Calculated results with some random noise added

compound, symmetry, case, theory, remark, result
wurtzite AlN, "P6_3mc, no. 186", (C_N + Hf_Al) complex, approximate DFT-HSE06, -, "binding energy E_b (C_N⁻ + Hf_Al⁺ → (C_N–Hf_Al)⁰, positive if bound) 1.18 eV"
diamond cubic Si, -, (B_Si + O_i) complex, approximate DFT-HSE06, -, "binding energy E_b (neutral defects, positive if bound) 0.25 eV"
alpha-quartz GeO2, "P3_121, no. 152", Y_Ge, approximate DFT-HSE06, Y_Ge can rearrange into a lower defect; the host may rearrange around Y_Ge(+1), donor level (+/0) above E_v 1.22 eV
HfO2, Pca21, vacancy of Hf next to a vacancy of O, approximate DFT-HSE06, v_Hf–v_O(-4) may not be converged; v_Hf(-4) may not be converged; v_Hf can rearrange into a lower defect, "binding energy E_b (Vac_Hf⁴⁻ + Vac_O⁰ → (Vac_Hf–Vac_O)⁴⁻, positive if bound) 0.41 eV"
hexagonal GaN, -, (B_Ga + Mn_Ga) complex, approximate DFT-HSE06, -, "binding energy E_b (neutral defects, positive if bound) 0.31 eV"
zinc blende Si0.5Ge0.5, -, "(B_Si + Vac_Si) complex, alloy in an ordered configuration", approximate DFT-HSE06, B_Si–v_Si can rearrange into a lower defect, acceptor level (0/-) above E_v 0.61 eV
diamond-cubic Ge, "Fd-3m, no. 227", (In_Ge + Vac_Ge) complex, approximate DFT-HSE06, -, "binding energy E_b (In_Ge⁻ + Vac_Ge⁰ + h⁺ → (In_Ge–Vac_Ge)⁰, positive if bound) 2.04 eV"
zinc-blende GaAs, F-43m, C on As's site next to Mg on Ga's site, approximate DFT-HSE06, -, "binding energy E_b (neutral defects, positive if bound) -0.37 eV"
Si2N2O, Cmc21, F on O's site next to O on N's site, approximate DFT-HSE06, some electrons of O_N(-3) may be the host's own, "binding energy E_b (E_F at the CBM, positive if bound) -0.05 eV"
β-N4Si3, -, (O_i + O_i) complex, approximate DFT-HSE06, O_i–O_i(-4) may not be converged; O_i–O_i can rearrange into a lower defect, transition level (2-/4-) above E_v 4.08 eV
Cu2O, "Pn-3m, no. 224", (Cl_O + H_i) complex, approximate DFT-HSE06, -, donor level (+/0) below E_c 1.73 eV
monoclinic ZrO2, P21/c, Al on Zr's site next to Hf on Zr's site, approximate DFT-HSE06, -, "binding energy E_b (Al_Zr⁻ + Hf_Zr⁰ → (Al_Zr–Hf_Zr)⁻, positive if bound) 0.49 eV"
anatase O2Ti, -, (F_O + Mg_Ti) complex, approximate DFT-HSE06, -, "binding energy E_b (neutral defects, positive if bound) 3.07 eV"
4H-CSi, "P6_3mc, no. 186", "vacancy-mediated Se diffusion on the Si sublattice, charge state +1, unpaired electrons: 1", approximate DFT-HSE06, -, E_mig within the (0 0 1) plane 6.58 eV
zinc blende SZn, "F-43m, no. 216", "H hopping between interstitial positions, charge state +1", approximate DFT-HSE06, -, migration energy (E_m) for three-dimensional transport 0.53 eV
alpha-quartz SiO2, P3221, Zr on Si's site next to interstitial Li, approximate DFT-HSE06, the host may rearrange around Zr_Si–Li_i(-1); the host may rearrange around Li_i(-1), "binding energy E_b (Zr_Si⁰ + Li_i⁻ → (Zr_Si–Li_i)⁻, positive if bound) 1.35 eV"
BN, F-43m, Be on B's site next to Be on B's site, approximate DFT-HSE06, -, double acceptor level (-/2-) above E_v 1.18 eV
ordered Hf0.5Zr0.5O2, "Pc, no. 7", "(C_O + N_O) complex, alloy in an ordered configuration", approximate DFT-HSE06, a level of C_O–N_O may be missing, "binding energy E_b (C_O⁰ + N_O⁻ → (C_O–N_O)⁻, positive if bound) 1.09 eV"
2H-WS2, P63/mmc, O on S's site next to interstitial H, approximate DFT-HSE06, -, donor level (+/0) above E_v 1.23 eV
beta-Ga2O3, C2/m, Be on Ga's site next to interstitial H, approximate DFT-HSE06, -, "binding energy E_b (Be_Ga⁻ + H_i⁺ → (Be_Ga–H_i)⁰, positive if bound) 1.04 eV"
rock salt CTi, "Fm-3m, no. 225", vacancy-mediated Ru diffusion on the Ti sublattice, approximate DFT-r2SCAN, "The search reached its limit of time before it had tried every likely hop, so a lower path is likelier than usual; The C atoms round a vacancy of Ti can bond to each other in many ways, of which a search meets only some", migration energy (E_m) for three-dimensional transport 4.82 eV
sapphire (Al2O3), -, (C_O + Mg_Al) complex, approximate DFT-HSE06, -, "binding energy E_b (C_O⁻ + Mg_Al⁻ → (C_O–Mg_Al)²⁻, positive if bound) -0.61 eV"
wurtzite BeO, "P6_3mc, no. 186", "vacancy-mediated Cd diffusion on the Be sublattice, charge state -2", approximate DFT-r2SCAN, -, E_mig within the (0 0 1) plane 2.31 eV
GaInO4Zn, "P2/m, no. 10", "(N_O + Vac_Zn) complex, alloy in an ordered configuration", approximate DFT-HSE06, N_O–v_Zn can rearrange into a lower defect, "binding energy E_b (N_O⁰ + Vac_Zn²⁻ → (N_O–Vac_Zn)²⁻, positive if bound) 0.56 eV"
rutile O2Sn, "P4_2/mnm, no. 136", (Al_Sn + In_Sn) complex, approximate DFT-HSE06, -, acceptor level (0/-) above E_v 0.44 eV
ZnO, P63mc, "C migration by the interstitial mechanism, wurtzite, charge +2", approximate DFT-r2SCAN, -, E_mig within the (0 0 1) plane 1.03 eV
sphalerite-type CdTe, -, (Na_Cd + Vac_Cd) complex, approximate DFT-HSE06, -, "binding energy E_b (E_F at the CBM, positive if bound) -0.58 eV"
CaF2, "Fm-3m, no. 225", (Na_Ca + Y_Ca) complex, approximate DFT-HSE06, -, "binding energy E_b (Na_Ca⁰ + Y_Ca⁺ → (Na_Ca–Y_Ca)⁺, positive if bound) 0.38 eV"
zinc blende InP, -, (N_P + O_P) complex, approximate DFT-HSE06, -, "binding energy E_b (E_F at midgap, positive if bound) -0.47 eV"
zinc blende GaP, "F-43m, no. 216", (Si_Ga + Vac_P) complex, approximate DFT-HSE06, Si_Ga–v_P can rearrange into a lower defect; v_P can rearrange into a lower defect, "binding energy E_b (Si_Ga⁺ + Vac_P⁺ → (Si_Ga–Vac_P)²⁺, positive if bound) -0.76 eV"